Surrogate-model predictions

formula, theory, remark, ideal work of separation [J/m2]
TbTe (100) [Fm-3m]/FeRh (110) [Pm-3m] junction, ML-estimated r²SCAN+rVV10, -, 2.03
Dy2O3 (110) [Ia-3]/ZnTe (110) [F-43m] junction, ML-estimated r²SCAN+rVV10, -, 0.53
Lu (0001) [P6_3/mmc]/ThCu2P2 (0001) [P-3m1] junction, ML-estimated r²SCAN+rVV10, this method failed a lab check: work of separation, 2.86
F-43m InAs(110) on Fm-3m CdF2(110), ML-estimated r²SCAN+rVV10, -, 0.66
Fe2B (001) [I4/mcm]/Ca4As2O (001) [I4/mmm] junction, ML-estimated r²SCAN+rVV10, this method failed a lab check: work of separation, 1.52
Fm-3m Co2FeAl(110) on R-3 CaPtF6(01-12), ML-estimated r²SCAN+rVV10, this method failed a lab check: work of separation, 1.11
MgF2 (100) [P4_2/mnm]/LiZnN (100) [F-43m] junction, ML-estimated r²SCAN+rVV10, -, 0.48
WC (10-10) [P-6m2]/Pt (110) [Fm-3m] junction, ML-estimated r²SCAN+rVV10, -, 4.83
Pnnm FeSe2(010) on Pnnm OsSb2(010), ML-estimated r²SCAN+rVV10, -, 0.77
MoO2 (10-1) [P2_1/c]/NiTe2 (0001) [P-3m1] junction, ML-estimated r²SCAN+rVV10, -, 0.3
WC (10-10) [P-6m2]/Zn3P2 (001) [P4_2/nmc] junction, ML-estimated r²SCAN+rVV10, this method failed a lab check: work of separation, 1.71
ScGe2 (010) [Cmcm]/YRh2 (100) [Fd-3m] junction, ML-estimated r²SCAN+rVV10, -, 3.71
PtGe2 (110) [Pnnm]/Pb (111) [Fm-3m] junction, ML-estimated r²SCAN+rVV10, -, 1.13
Co2MnSn (100) [Fm-3m]/Ni3Se2 (10-11) [R32] junction, ML-estimated r²SCAN+rVV10, -, 2.82
Cr5B3 (101) [I4/mcm]/Si (110) [Fd-3m] junction, ML-estimated r²SCAN+rVV10, this method failed a lab check: work of separation, 4.22
P6/mmm SrPd5(10-10) on Fm-3m LaP(100), ML-estimated r²SCAN+rVV10, this method failed a lab check: work of separation, 2.45
CeO2 (110) covered by AgMg (110), ML-estimated r²SCAN+rVV10, this method failed a lab check: a work of adhesion's change between two substrates, 1.58
V3B4 (110) [Immm]/AuI (001) [P4_2/ncm] junction, ML-estimated r²SCAN+rVV10, this method failed a lab check: work of separation, 0.74
YB12 (111) [Fm-3m]/ThTe (111) [Pm-3m] junction, ML-estimated r²SCAN+rVV10, -, 4.03
Ni (110) [Fm-3m]/V (111) [Im-3m] junction, ML-estimated r²SCAN+rVV10, -, 5.36
Ir3Ge7 (100) [Im-3m]/TiB2 (10-12) [P6/mmm] junction, ML-estimated r²SCAN+rVV10, -, 3.41
GeTe (110) [Fm-3m]/CdSe (110) [F-43m] junction, ML-estimated r²SCAN+rVV10, -, 0.65
YRh2 (111) [Fd-3m]/NbAs (001) [I4_1md] junction, ML-estimated r²SCAN+rVV10, -, 3.4
ZrO2 (111) [Fm-3m]/InSe (0001) [R3m] junction, ML-estimated r²SCAN+rVV10, -, 0.26
NaHoS2 (0001) [R-3m]/ThO2 (110) [Fm-3m] junction, ML-estimated r²SCAN+rVV10, -, 0.8
Ag2ZnSnS4 (001) [I-42m]/As2Te3 (001) [C2/m] junction, ML-estimated r²SCAN+rVV10, -, 0.43
Mo5Si3 (100) [I4/mcm]/VB (010) [Cmcm] junction, ML-estimated r²SCAN+rVV10, -, 4.85
NaMgF3 (010) [Pnma]/BaO (100) [Fm-3m] junction, ML-estimated r²SCAN+rVV10, -, 1.8
PbTiO3 (100) [P4mm]/SrSnO3 (001) [Pnma] junction, ML-estimated r²SCAN+rVV10, -, 1.61
Cr(110) on RuB2(210) (ruthenium diboride structure), ML-estimated r²SCAN+rVV10, "this method has passed no lab check, and failed one on pairs that react", 3.95
Mo5Si3 (100) [I4/mcm]/SrTe (100) [Fm-3m] junction, ML-estimated r²SCAN+rVV10, this method failed a lab check: work of separation, 1.38
W (110) [Pm-3n]/AgGaTe2 (110) [I-42d] junction, ML-estimated r²SCAN+rVV10, this method failed a lab check: work of separation, 2.37